compound  symmetry  method  electron-phonon resistivity at 300 K [μΩ-cm]
Hf₃ZnN  Cmcm, orthorhombic  ML-r2SCAN  45.0
Li₂AgO₂  R3̄m, rhombohedral  ML-r2SCAN  53
ScHfN₂  I4₁/amd, tetragonal  ML-r2SCAN  11.4
MnPd4Cu4  I4/mmm  ML-r2SCAN  4.36
Ni2ZnGa  Pmm2  ML-r2SCAN  8.2
La3Nb3Cd6Pd7  P-3m1  ML-PBEsol with spin–orbit coupling  84
Zr₄ScSb₃Te  Immm, orthorhombic  ML-PBEsol with spin–orbit coupling  42.0
YZn₅  Cmcm, orthorhombic  ML-r2SCAN  20.8
TaIr₂  Pnma, orthorhombic  ML-r2SCAN  51
TaMoN  P3m1, trigonal  ML-r2SCAN  14.8
Nd₃Cu₄Sn₂In₂  Immm, orthorhombic  ML-PBEsol  30.5
MgCu₃Al₉  C2/m, monoclinic  ML-PBEsol with spin–orbit coupling  11.2
Nb₇Ge  P4/nmm, tetragonal  ML-PBEsol  55
LiLuTa6  Fm-3m  ML-PBEsol  55
Mg₄Zn₈RhAu₄  Cmcm, orthorhombic  ML-r2SCAN  15.9
Rb₆LaCr₂SbSe₉  Imm2, orthorhombic  ML-PBEsol  153
Ca₅Si₇  P6̄2m, hexagonal  ML-r2SCAN  69
Al₅GeSe₄  P1̄, triclinic  ML-PBEsol with spin–orbit coupling  36.3
MoCu₂  Pnma, orthorhombic  ML-r2SCAN  16.0
Zr₂TaSn₂C₂  R3̄m, rhombohedral  ML-PBEsol with spin–orbit coupling  18.7
MoAu₂B₄  P3̄m1, trigonal  ML-r2SCAN  11.8
SrCaBi₂  P4/mmm, tetragonal  ML-PBEsol with spin–orbit coupling  27.4
Tb₆Ga₁₂Si₈As₄Ir₆Pt₃  P3m1, trigonal  ML-r2SCAN  40.7
Ga₂Pd₂Sn  C2/c, monoclinic  ML-r2SCAN  24.6